Machine-learning estimates, not calculations

α-Pt2Si(101)/monoclinic niobium ditelluride (20-1) was studied in surrogate r2SCAN+rVV10, where its W_sep equals 1 J/m^2.

P63/m Ti3Se4(11-20) on P-3m1 Ni2In3(10-10) was studied in surrogate r2SCAN+rVV10, where its W_sep equals 1.02 J/m^2.

CuPd(110) on Si3N4(10−10) (α-silicon nitride structure) was studied in surrogate r2SCAN+rVV10 (remark: this method failed its lab check), where its W_sep equals 2.3 J/m^2.

P63/mmc Tm(0001) on Fm-3m Co2FeAl(111) was studied in surrogate r2SCAN+rVV10, where its W_sep equals 4.31 J/m^2.

Within surrogate r2SCAN+rVV10, Pm-3m SmRh(110) on P213 RhSi(110) is found to have a W_sep of 3.21 J/m^2.